Properties predicted by machine learning for possibly hypothetical materials (not simulated directly).

We ran ML-DFT (r2SCAN) on MgAl2SiAs4 (Pmc21, #26) and found that its density of states effective mass for electrons is 0.68 m₀. We ran ML-r2SCAN+rVV10 on Tl2HfCl4F2 (C2/m, #12) and found that its density of states effective mass for electrons is 1.60 m₀. We ran ML-r2SCAN+U on Sr3TaV2O8 (Amm2, #38) and found that its density of states effective mass for electrons is 2.8 m₀. When Ba2NF (R-3m, #166) is calculated with ML-DFT (r2SCAN), the density of states effective mass for electrons is 1.30 m₀. When CdMoO2(PO4) (P21/c, #14) is calculated with ML-r2SCAN+U+rVV10, the density of states effective mass for electrons is 10.0 m₀. We ran ML-DFT (r2SCAN) on TbDySc2C2S2 (P63mc, #186) and found that its density of states effective mass for electrons is 0.79 m₀. We ran ML-DFT (r2SCAN) on SmRuF6 (R-3, #148) and found that its density of states effective mass for electrons is 13.3 m₀. When BaCuO2Cl (Cmcm, #63) is calculated with ML-DFT (r2SCAN), the density of states effective mass for electrons is 5.0 m₀. When HfZr2P6O17F8 (P21/m) is calculated with ML-r2SCAN+rVV10, the density of states effective mass for electrons is 7.9 m₀. When Tl2V2SnSe6 (P1, #1) is calculated with ML-r2SCAN+rVV10, the density of states effective mass for electrons is 3.4 m₀. We ran ML-r2SCAN+rVV10 on ordered K1.5Rb1.5LaSc2Te6 (C2/m, #12) and found that its density of states effective mass for electrons is 1.68 m₀. When KNi4(PO4)3 (Pccn, #56) is calculated with ML-DFT (r2SCAN), the density of states effective mass for electrons is 15.9 m₀.